Learned estimates of DFT results for possibly hypothetical materials

tantalum(110)/ML antimonene by ML-r2SCAN+rVV10 with HSE06 band edges (remark: this method failed a lab check) -> electron Schottky barrier 0.80 eV
tin(100)/ML α-In2Se3 (octahedral indium down) by ML-r2SCAN+rVV10 with HSE06 band edges (remark: this method failed a lab check) -> electron Schottky barrier -0.46 eV
monolayer HfSe2 on V(110) by ML-r2SCAN+rVV10 with HSE06 band edges (remark: this method failed a lab check) -> electron Schottky barrier 0.27 eV
Ti3C2Cl2/ML tungsten diselenide by ML-r2SCAN+rVV10 with HSE06 band edges (remark: this method failed a lab check) -> electron Schottky barrier 1.14 eV
gallium(010)/ML phosphorene by ML-r2SCAN+rVV10 with HSE06 band edges (remark: this method failed a lab check) -> electron Schottky barrier 0.56 eV
lead(111)/ML MoSSe (S side down) by ML-r2SCAN+rVV10 with HSE06 band edges (remark: this method failed a lab check) -> electron Schottky barrier 0.24 eV
PdBi2/ML WSSe (Se side down) by ML-r2SCAN+rVV10 with HSE06 band edges (remark: this method failed a lab check) -> electron Schottky barrier 0.66 eV
zirconium silicon sulfide/ML indium monoselenide by ML-r2SCAN+rVV10 with HSE06 band edges (remark: this method failed a lab check) -> electron Schottky barrier 0.72 eV
graphite/ML bismuth selenide by ML-r2SCAN+rVV10 with HSE06 band edges (remark: this method failed a lab check) -> electron Schottky barrier -0.61 eV
HfSiS/ML tin monosulfide by ML-r2SCAN+rVV10 with HSE06 band edges (remark: this method failed a lab check) -> electron Schottky barrier 1.60 eV
ruthenium(0001)/ML tungsten diselenide by ML-r2SCAN+rVV10 with HSE06 band edges (remark: this method failed a lab check) -> electron Schottky barrier 0.84 eV
yttrium(0001)/ML MoSSe (S side down) by ML-r2SCAN+rVV10 with HSE06 band edges (remark: this method failed a lab check) -> electron Schottky barrier 0.57 eV
monolayer PbI2 on Pb(111) by ML-r2SCAN+rVV10 with HSE06 band edges (remark: this method failed a lab check) -> electron Schottky barrier -0.30 eV
Ta2Se/ML gallium telluride by ML-r2SCAN+rVV10 with HSE06 band edges (remark: this method failed a lab check) -> electron Schottky barrier 0.37 eV
monolayer HfS2 on Sb(0001) by ML-r2SCAN+rVV10 with HSE06 band edges (remark: this method failed a lab check) -> electron Schottky barrier 0.24 eV
silver(111)/ML α-In2Se3 (tetrahedral indium down) by ML-r2SCAN+rVV10 with HSE06 band edges (remark: this method failed a lab check) -> electron Schottky barrier 0.17 eV